Machine-learning estimates for real and hypothetical materials

Zn4In2Te4Se3 [Pmm2] | ML-r2SCAN+rVV10 and r2SCAN | electron polaron binding energy Ep: 6 meV
Sr2ZrO4 [Pbam] | ML-r²SCAN | density of states effective mass of holes: 4.2 m_0